Q: What does ML-DFT (r2SCAN) give for La₈Mg₂In (Imm2)?
A: The lowest plasma frequency is 1.75 eV.

Task: estimate the ML-DFT (r2SCAN) result for Mg₈FeB₇As₈Rh₂₄ (Cm).
Answer: lowest plasma frequency 1.41 eV

Task: estimate the ML-DFT (r2SCAN) result for V7CrCo16Ru7W (P4/mmm).
Answer: lowest plasma frequency 2.93 eV

Q: What does ML-DFT (r2SCAN) give for GdV₃Ni₂Bi₂ (P4mm)?
A: The lowest plasma frequency is 1.27 eV.

Task: estimate the ML-DFT (r2SCAN) result for CoCrS₃ (Cmc2₁).
Answer: lowest plasma frequency 1.10 eV

Q: What does ML-DFT (r2SCAN) give for Pt₅Zn₂Te (I4/mcm)?
A: The lowest plasma frequency is 3.01 eV.

Task: estimate the ML-DFT (r2SCAN) result for Y₂ScAg₃ (P4/mmm).
Answer: lowest plasma frequency 4.25 eV

Q: What does ML-DFT (r2SCAN) give for CuInSb (P4/nmm)?
A: The lowest plasma frequency is 5.75 eV.

Q: What does ML-r²SCAN+rVV10 give for Ba4AsN (P2/m)?
A: The lowest plasma frequency is 0.86 eV.

Task: estimate the ML-DFT (r2SCAN) result for BaPtZnAl (P-1).
Answer: lowest plasma frequency 2.01 eV

Task: estimate the ML-DFT (r2SCAN) result for Ti₂ScSn₂ (P4/mbm).
Answer: lowest plasma frequency 1.42 eV

Q: What does ML-DFT (r2SCAN) give for Sr₃GeRuO₇ (I4mm)?
A: The lowest plasma frequency is 0.04 eV.

Task: estimate the ML-r²SCAN+rVV10 result for PdTe5 (Cmmm).
Answer: lowest plasma frequency 3.05 eV

Q: What does ML-DFT (r2SCAN) give for Ba₃ScAl₃Zn₄Co (P4/nmm)?
A: The lowest plasma frequency is 1.50 eV.

Q: What does ML-DFT (r2SCAN) give for Nb₄V₃Fe₇Si₃Ge₃ (P4mm)?
A: The lowest plasma frequency is 1.37 eV.

Task: estimate the ML-DFT (r2SCAN) result for Mg₃Pd₄Al₇ (C2/m).
Answer: lowest plasma frequency 4.00 eV